Calculated results with some random noise added

monoclinic Ga2O3, C substituting for O adjacent to an empty O lattice site
functional: approximate HSE06
complex binding energy, C_O(0) + v_O(0) → C_O–v_O(0): 0.66 eV

C in Fd-3m, substitutional Ge on the C site and Al on the C sublattice side by side
functional: approximate HSE06
binding energy of the neutral pair: -0.65 eV

HfZrO4 in Pc, Sc on Hf's site next to interstitial H, an ordered alloy
functional: approximate HSE06
remark: the host may rearrange around Sc_Hf(+1)
binding energy evaluated at the host's own trapped hole's level: 0.1 eV

zircon-type HfSiO4, La on Hf's site next to interstitial H
functional: approximate HSE06
stabilization energy of the pair in La_Hf(+1) + H_i(+1) → La_Hf–H_i(+2): -0.09 eV

monoclinic HfO2, Si on Hf's site next to Zr on Hf's site
functional: approximate HSE06
remark: some electrons of Si_Hf–Zr_Hf(-2) may be the host's own; some electrons of Si_Hf(-2) may be the host's own
binding energy (positive if they attract) (Si_Hf(-2) + Zr_Hf(0) → Si_Hf–Zr_Hf(-2)): 0.16 eV

α-quartz SiO2 in P3221, Hf at a site normally held by Si next to a single Hf atom replacing Si
functional: approximate HSE06
charge-neutral pair binding energy: -0.15 eV

zinc-blende AlAs, O on As's site next to Te on As's site
functional: approximate HSE06
remark: the host may rearrange around O_As–Te_As(0)
binding energy of the 0 complex: 0.83 eV

wurtzite GaN, nearest-neighbor pair of O at a N site and C replacing a N atom
functional: approximate HSE06
binding energy of the pair in charge state 0: 0.72 eV

monoclinic ZrO2, Hf replacing a Zr atom next to a H atom at an interstitial site
functional: approximate HSE06
neutral complex dissociation energy: -0.22 eV

zinc-blende InP, Si substituting for In with H at an interstitial site as its nearest neighbour
functional: approximate HSE06
fixed-charge binding energy for Si_In(+1) + H_i(-1) → Si_In–H_i(0): 0.79 eV

4H-SiC in P63mc, Si_C-V_C pair
functional: approximate HSE06
remark: Si_C–v_C can rearrange into a lower defect
reaction energy gain for Si_C(0) + v_C(+1) → Si_C–v_C(+1): 1.14 eV

rock-salt MgO, Ti substituting for Mg directly beside a single Na atom replacing Mg
functional: approximate HSE06
binding energy (attraction positive) for Na_Mg(-1) + Ti_Mg(+1) → Na_Mg–Ti_Mg(0): 0.44 eV

diamond cubic Si in Fd-3m, Ge on Si's site next to interstitial F
functional: approximate HSE06
energy gain upon Ge_Si(0) + F_i(-1) → Ge_Si–F_i(-1): 0.28 eV

α-Al2O3, 1NN complex of one F atom in place of a host O atom with F on the O sublattice
functional: approximate HSE06
binding energy (positive if they attract) (F_O(+1) + F_O(+1) → F_O–F_O(+2)): -0.23 eV

crystalline InGaZnO4, with Ga and Zn ordered in rows, 1NN complex of one H atom in an interstitial position with a vacancy on the O sublattice
functional: approximate HSE06
binding energy in the neutral charge state: 0.77 eV

beta-Si3N4, O occupying one N site adjacent to an empty N lattice site
functional: approximate HSE06
binding energy of the pair in charge state 0: 1.67 eV

zinc-blende ZnS, complex of the S vacancy and a single H interstitial at nearest-neighbour separation
functional: approximate HSE06
association energy for v_S(0) + H_i(+1) → v_S–H_i(+1): 1.84 eV

GaSb-I, Be-on-Ga substitution and Ga substituting for Sb on neighbouring sites
functional: approximate HSE06
remark: Ga_Sb(0) may not be converged
binding energy for Be_Ga(-1) + Ga_Sb(0) → Be_Ga–Ga_Sb(-1): 0.35 eV

litharge-type SnO, single In atom replacing Sn next to a vacancy left by a missing Sn atom
functional: approximate HSE06
binding energy (positive if they attract) (In_Sn(-1) + v_Sn(-2) + 2 h⁺ → In_Sn–v_Sn(-1)): 0.54 eV

fluorite CaF2, calcium vacancy next to an extra, interstitial fluorine atom
functional: approximate HSE06
binding energy (attraction positive) for v_Ca(-1) + F_i(0) → v_Ca–F_i(-1): 1.44 eV

germanium, In_Ge substitutional defect paired with the In-on-Ge substitution at nearest-neighbour distance
functional: approximate HSE06
energy lowering upon pairing, In_Ge(-1) + In_Ge(-1) + h⁺ → In_Ge–In_Ge(-1): -0.08 eV

zinc-blende BAs, 1NN complex of an interstitial H atom with an empty B lattice site
functional: approximate HSE06
defect-pair binding energy for v_B(-1) + H_i(0) → v_B–H_i(-1): 3.04 eV